formula & space group & method & bulk modulus [GPa] \\
\hline
MoN2Rb & Fd-3m & ML-PBEsol & 108 \\